Values estimated by a neural network (not simulated directly):

* potassium uranium oxide (KUO₃) (No. 161): ML-r2SCAN+U and HSE06 static permittivity 17.9
* yttrium gold carbide (Y₃AuC₂) (No. 194), Y–C exchange defect, charge: 0: ML-r2SCAN energy to exchange two nearby atoms 6.49 eV
* amorphous Se52Bi39Hf9 oxide: ML-r2SCAN with HSE06's shift (remark: a learned potential made the glass; this method failed a lab check) predicted Tauc gap 4.11 eV
* Ni-Ta-In compound Ni₂TaIn (No. 123): ML-r2SCAN shear modulus 62 GPa
* BaLa6MgFeRh3 (P-1): ML-r2SCAN predicted band gap 0.00 eV
* lithium calcium manganese chloride (LiCa₃MnCl₉) (No. 12): ML-r2SCAN+U+rVV10 energy of formation -2.41 eV/atom
* Bi₂(C₂O₄)₃·6H₂O (No. 2): ML-r2SCAN+rVV10 bulk modulus 30.0 GPa
* La-Mg-Ir-Pd compound La₂MgIrPd (No. 127): ML-r2SCAN energy of formation -0.67 eV/atom